None of the values below was calculated or measured; each is a machine-learned estimate of what the named method would yield. Some random noise has been added.

In this work, the relaxed work of separation for Al(111)/HfO2(101) (tetragonal zirconia type) with an amount of hydrogen equivalent to 0.57 ML between film and substrate (remark: this method failed a lab check: a work of adhesion's change between two substrates) at the ML-predicted r2SCAN+rVV10 level is about 1.0 J m⁻².
In this work, the binding energy Eb (isolated defects minus complex) for neutral pair from neutral constituents for the Au interstitial adjacent to Al incorporated on the Si sublattice in zinc-blende SiGe (No. 216, ordered mixed crystal) at the ML-predicted HSE06 level is 0.9 eV.
Our ML-predicted HSE06 estimate of the binding energy (neutral defects, energy released on pairing) for a nickel–selenium defect pair (Niᵢ–Se_Si) in silicon-I is 0.4 eV.
With exchange and correlation described by ML-predicted r2SCAN+rVV10, the interfacial work of separation (both surfaces relaxed, impurity retained by the one that binds it more strongly) for the Zn(0001)/ζ-Fe2N-type W2C(101) boundary decorated with magnesium at a dose of 5.9e14 cm^-2 (remark: this method has passed no lab check, and failed one on pairs that react) is about 1.94 J m⁻².
The short answer is that the ML-predicted r²SCAN relaxed work of separation (impurity left on the energetically preferred surface) for the Zn(0001)/C-terminated tungsten carbide-type WC(0001) interface with 1.2e15 atoms/cm² of fluorine (remark: not checked against measurements) is 1.8 J m⁻².
